Estimates for ideal, clean interfaces

With estimated r²SCAN+rVV10, we obtain for Imma NiFe2O4(100) [spinel (110)] on Pm-3m SrZrO3(110) a work of separation per unit area of 3.1 J/m^2.

With estimated r²SCAN+rVV10, we obtain for LaB6(111) (Pm-3m) with a Zr(0001) (P6_3/mmc) overlayer a work of separation per unit area of 3.1 J/m^2.

Calculations on HfN(100) (Fm-3m) with a Zr3Te(100) (I-4) overlayer with estimated r²SCAN+rVV10 yield a work of separation per unit area of 2.2 J/m^2.

With estimated r²SCAN+rVV10, we obtain for RbLuS2(10-14) (R-3m) with a FeRh(100) (Pm-3m) overlayer (remark: this method failed a lab check: work of separation) a work of separation per unit area of 1.5 J/m^2.

With estimated r²SCAN+rVV10, we obtain for ScN(100) (Fm-3m) with a CuSe2(101) (Pnnm) overlayer (remark: this method failed a lab check: work of separation) a work of separation per unit area of 0.8 J/m^2.

Calculations on Fe4N(111) (Pm-3m) with a ZrGe2(010) (Cmcm) overlayer with estimated r²SCAN+rVV10 yield a work of separation per unit area of 3.8 J/m^2.

Calculations on NbN(100) (Fm-3m) with a La(110) (Fm-3m) overlayer with estimated r²SCAN+rVV10 yield a work of separation per unit area of 2.3 J/m^2.

With estimated r²SCAN+rVV10, we obtain for CaSnO3(01-12) (R-3) with a Ti(10-10) (P6_3/mmc) overlayer (remark: this method failed a lab check: work of separation) a work of separation per unit area of 3.5 J/m^2.

Calculations on MoP(10-10) (P-6m2) with a Hf3AlN(001) (Cmcm) overlayer with estimated r²SCAN+rVV10 yield a work of separation per unit area of 3.6 J/m^2.

With estimated r²SCAN+rVV10, we obtain for ZrPtGe(001) (Pnma) with a Ti5Al2C3(0001) (R-3m) overlayer a work of separation per unit area of 4.4 J/m^2.

Calculations on CoGe(100) (C2/m) with a Ti3Se4(10-10) (P6_3/m) overlayer with estimated r²SCAN+rVV10 yield a work of separation per unit area of 1.7 J/m^2.

With estimated r²SCAN+rVV10, we obtain for TiSe(10-10) (P6_3/mmc) with a SmRh(110) (Pm-3m) overlayer a work of separation per unit area of 1.9 J/m^2.

With estimated r²SCAN+rVV10, we obtain for Sn(101) (I4_1/amd) with a Co2MnSi(110) (Fm-3m) overlayer a work of separation per unit area of 2.4 J/m^2.

Calculations on In6S7(100) (P2_1/m) with a Bi2O2Te(103) (I4/mmm) overlayer with estimated r²SCAN+rVV10 yield a work of separation per unit area of 0.6 J/m^2.

Calculations on the AgMg(110)–PbF2(111) (fluorite type) interface with estimated r²SCAN+rVV10 (remark: this method failed a lab check: a work of adhesion's change between two substrates) yield an interface separation energy of 1 J/m^2.

With estimated r²SCAN+rVV10, we obtain for Nb(110) (Im-3m) with a Nb2B3(010) (Cmcm) overlayer a work of separation per unit area of 4.1 J/m^2.